Surrogate-model predictions

theta-Al2O3, C atom occupying an Al site paired with a Mg atom occupying an Al site | surrogate HSE06 | reaction energy gain for C_Al(+1) + Mg_Al(0) → C_Al–Mg_Al(+1) 1.08 eV
monoclinic HfO2 (space group P21/c), Y at a site normally held by Hf immediately neighbouring the Hf monovacancy | surrogate HSE06 | charge-neutral pair binding energy 0.96 eV
rutile GeO2 (space group P42/mnm), C_Ge-P_O pair | surrogate HSE06 (remark: shallow levels aren't counted) | +5/+3 level, VBM-referenced 0.9 eV
4H-SiC, F_Si bound to a nearest-neighbour Si vacancy [-1] | ML-r2SCAN | diffusion barrier 5.32 eV
diamond, Nb(i)^-1 | ML-estimated r2SCAN | migration barrier 3.93 eV
cubic BAs (space group F-43m), As on the B sublattice directly beside Zn on the B sublattice | ML-predicted HSE06 | binding energy of the -1 complex 0.11 eV
silicon, Ge replacing a Si atom next to an extra, interstitial Be atom | estimated HSE06 | binding energy for Ge_Si(0) + Be_i(0) → Ge_Si–Be_i(0) 0.09 eV
bixbyite In2O3, W atom at an interstitial site in charge state +4 | ML-estimated HSE06 | migration enthalpy 1.69 eV